Task: estimate the ML-r2SCAN result for Mg4Ir7Hf6 (Im-3m, no. 229).
Answer: states at Fermi level 0.486 per eV per atom